# A fitted model's guesses for materials that may not exist (not first-principles results)

ML-r2SCAN+rVV10 with HSE06 band edges gives SrTiO3(110) (Pm-3m) on Ge(110) (Fd-3m) a valence offset (film less substrate) of -3.48 eV.
ML-r2SCAN+rVV10 gives the Ba5SiSb2 (1 0 0) surface [P212121] (from the bulk band edges) an ionization potential of 2.29 eV.
ML-r2SCAN+rVV10 gives amorphous Zr62Cu38 oxide (remark: a learned potential made the glass) a density of 5.61 g/cm³.
ML-r²SCAN predicts that Al2O3 with a NbPt overlayer, with 2 interfacial O atoms per nm² (remark: a learned potential made the glass; this method failed a lab check) has an effective work function of 4.49 eV.
ML-r²SCAN predicts that Mg23Ti2In6Mo13 [C2/m] (remark: without LO-TO splitting) has a top optical phonon of 353 cm⁻¹.
ML-r2SCAN+U+rVV10 predicts that the HgO2 (0001) surface [R-3m] (from the bulk band edges) has an ionization potential of 6.90 eV.
ML-HSE06 gives the Ba2CaMoO6 (0 1 0) surface [P21/c] (from the bulk band edges) an ionization potential of 6.88 eV.
ML-r2SCAN+rVV10 gives GaAlSb2O8 [P-31m] a mean electron mass of 0.269 electron masses.